Machine-learning estimates.

Crystal, Space group, Case, Theory, Remark, Result
Pt2SnY2La4, "R-3m, No. 166", -, ML-r2SCAN, -, plasma frequency 2.32 eV
Cd3Ti3MgSiO12(10-17) surface, "R-3, No. 148", from the bulk band edges, ML-r2SCAN, -, ionization potential (IP) 7.05 eV
C2/c Ta6S(10-1) on Fddd SrN6(011), -, -, ML-r2SCAN+rVV10 with HSE06 band edges, this method failed a lab check, n-type barrier height 1.69 eV
LaAl10Co2Pd2Au14, Amm2, -, ML-r2SCAN, -, bulk elastic modulus 132 GPa